Rough figures, taken from calculations and perturbed at random

formula & space group & system & theory & remark & result \\
\hline
alpha-quartz silicon dioxide & - & defect pair of a H interstitial and interstitial O (H(i)–O(i)) & approximate hybrid DFT (HSE06) & - & E_bind (positive if bound) for Fermi energy at the conduction band edge -1.56 eV \\
GeO2 & P3121 & N migration by the vacancy mechanism, α-quartz, on O's site, paired with a vacancy of O, charge -1 & approximate hybrid DFT (HSE06) & At the highest saddle the closed shell isn't the lowest electronic state & migration energy (Em) for three-dimensional transport 3.81 eV \\
rutile (titania) & - & defect pair of a H interstitial and a H interstitial (H(i)–H(i)) & approximate hybrid DFT (HSE06) & sensitive to the host's soft mode & E_bind (positive if bound) for neutral pair from neutral constituents -0.38 eV \\
tetragonal strontium titanium oxide & - & defect pair of an Al atom occupying a Ti lattice site and a F atom occupying an O lattice site (AlTi–FO) & approximate hybrid DFT (HSE06) & sensitive to the host's soft mode; the perfect host can distort, which the reference lacks & E_bind (positive if bound) for neutral pair from neutral constituents 3.14 eV \\
4H-SiC & P63mc & Al on Si's site next to Sc on Si's site & approximate hybrid DFT (HSE06) & - & E_bind (positive if bound) for (Al(Si)–Sc(Si))′ formed from Al(Si)′ + Sc(Si)× 0.52 eV \\
monoclinic ZrO2 & P21/c & Ca on Zr's site next to F on O's site & approximate hybrid DFT (HSE06) & the host may rearrange around Ca_Zr–F_O(+1) & (1+/1−) CTL above the VBM 1.36 eV \\
c-elemental silicon & - & defect pair of In at a substitutional site and interstitial Si (In(Si)–Si(i)) & approximate hybrid DFT (HSE06) & - & E_bind (positive if bound) for (In(Si)–Si(i))× formed from In(Si)′ + Si(i)• 1 eV \\
BN & F-43m & Be on B's site next to a vacancy of N & approximate hybrid DFT (HSE06) & - & (2+/1+) CTL below the CBM 4.38 eV \\